# Properties predicted by machine learning

With ML-r2SCAN+rVV10 with HSE06 band edges, we obtain for Rh(110)/1L-GaSe (remark: this method failed a lab check) an electron injection barrier of 1.02 eV.
Calculations on PdTe2/1L-PbI2 with ML-r2SCAN+rVV10 with HSE06 band edges (remark: this method failed a lab check) yield an electron injection barrier of 0.51 eV.
Calculations on NiAl(110)/1L-phosphorene with ML-r2SCAN+rVV10 with HSE06 band edges (remark: this method failed a lab check) yield an electron injection barrier of 0.46 eV.
With ML-r2SCAN+rVV10 with HSE06 band edges, we obtain for monolayer PtSe2 on IrTe2 (remark: this method failed a lab check) an electron injection barrier of 0.81 eV.
Calculations on monolayer MoS2 on TiN(100) with ML-r2SCAN+rVV10 with HSE06 band edges (remark: this method failed a lab check) yield an electron injection barrier of 0.13 eV.
With ML-r2SCAN+rVV10 with HSE06 band edges, we obtain for NiTe2/1L-MoS2 (remark: this method failed a lab check) an electron injection barrier of 0.54 eV.
Calculations on As(01-12)/1L-Bi2Se3 with ML-r2SCAN+rVV10 with HSE06 band edges (remark: this method failed a lab check) yield an electron injection barrier of -0.67 eV.
Calculations on Pd(100)/1L-h-BN with ML-r2SCAN+rVV10 with HSE06 band edges (remark: this method failed a lab check) yield an electron injection barrier of 2.88 eV.
Calculations on NbN(100)/1L-MoSi2N4 with ML-r2SCAN+rVV10 with HSE06 band edges (remark: this method failed a lab check) yield an electron injection barrier of -0.15 eV.
Calculations on NiTe2/1L-Bi2Se3 with ML-r2SCAN+rVV10 with HSE06 band edges (remark: this method failed a lab check) yield an electron injection barrier of -0.62 eV.
With ML-r2SCAN+rVV10 with HSE06 band edges, we obtain for HfN(100)/1L-PtTe2 (remark: this method failed a lab check) an electron injection barrier of 0.69 eV.
With ML-r2SCAN+rVV10 with HSE06 band edges, we obtain for CoSi2(110)/1L-Bi2Se3 (remark: this method failed a lab check) an electron injection barrier of -0.61 eV.